orthorhombic Y3Ga4Co3Pd in Immm by ML-r²SCAN -> transport spin polarization 22 %
Ag2AuTe5 in C2/m by ML-r2SCAN+rVV10 -> longitudinal acoustic velocity 3.05 km/s